{"compound": "Zn2GeThAs4", "space_group": "I-4, No. 82", "system": "Cu substituting for Th (CuTh)", "method": "ML-r2SCAN+rVV10 with HSE06 band edges", "remark": "further charges may be stable", "(0/-) defect level below the bottom of the conduction band [eV]": 0.8}